Si1−xSnx (x = 0.0625)/Co on Si0.71875Ge0.28125(001) | ML-HSE06+SOC (remark: this method failed a lab check) | conduction band lineup (Co measured from Si0.9375Sn0.0625): 0.37 eV
Al0.5625Ga0.4375As0.4375P0.5625/In0.25Ga0.75As0.3125P0.6875 on GaAs(001) | ML-HSE06+SOC (remark: this method failed a lab check) | conduction band lineup (In0.25Ga0.75As0.3125P0.6875 measured from Al0.5625Ga0.4375As0.4375P0.5625): 0.08 eV
Al0.5Ga0.5As/GaAs0.875P0.125 on GaAs(001) | ML-HSE06+SOC (remark: this method failed a lab check) | conduction band lineup (GaAs0.875P0.125 measured from Al0.5Ga0.5As): -0.29 eV
InAs/In0.25Ga0.75As0.1875Sb0.8125 on AlP0.25Sb0.75(001) | ML-HSE06+SOC (remark: this method failed a lab check) | conduction band lineup (In0.25Ga0.75As0.1875Sb0.8125 measured from InAs): 0.67 eV
Hg0.125Mg0.875Se0.25Te0.75/In0.8125Ga0.1875As on InP(001) | ML-HSE06+SOC (remark: this method failed a lab check) | conduction band lineup (In0.8125Ga0.1875As measured from Hg0.125Mg0.875Se0.25Te0.75): -1.16 eV
ZnxCd1−xSe (x = 0.1875)/Zn0.75Cd0.25S0.375Te0.625 on CdSe(001) | ML-HSE06+SOC (remark: this method failed a lab check) | conduction band lineup (Zn0.75Cd0.25S0.375Te0.625 measured from Zn0.1875Cd0.8125Se): 0.63 eV
In0.125Ga0.875As0.125Sb0.875/AlSb on InSb(001) | ML-HSE06+SOC (remark: this method failed a lab check) | conduction band lineup (AlSb measured from In0.125Ga0.875As0.125Sb0.875): 0.90 eV
AlAs1−xSbx (x = 0.75)/GaAs1−xSbx (x = 0.75) on InAs(110) | ML-HSE06+SOC (remark: this method failed a lab check) | conduction band lineup (GaAs0.25Sb0.75 measured from AlAs0.25Sb0.75): -0.68 eV
AlAs1−xSbx (x = 0.9375)/InxGa1−xSb (x = 0.1875) on In0.875Ga0.125As(001) | ML-HSE06+SOC (remark: this method failed a lab check) | conduction band lineup (In0.1875Ga0.8125Sb measured from AlAs0.0625Sb0.9375): -0.37 eV
InP/Ge on Zn0.4375Mg0.5625S(110) | ML-HSE06+SOC (remark: this method failed a lab check) | conduction band lineup (Ge measured from InP): 0.15 eV
GaAs1−xSbx (x = 0.375)/Si1−xGex (x = 0.40625) on Si0.5Ge0.5(001) | ML-HSE06+SOC (remark: this method failed a lab check) | conduction band lineup (Si0.59375Ge0.40625 measured from GaAs0.625Sb0.375): -0.30 eV
In0.1875Ga0.8125As0.375P0.625/In0.0625Al0.9375As0.125P0.875 on In0.0625Al0.9375As(110) | ML-HSE06+SOC (remark: this method failed a lab check) | conduction band lineup (In0.0625Al0.9375As0.125P0.875 measured from In0.1875Ga0.8125As0.375P0.625): -0.12 eV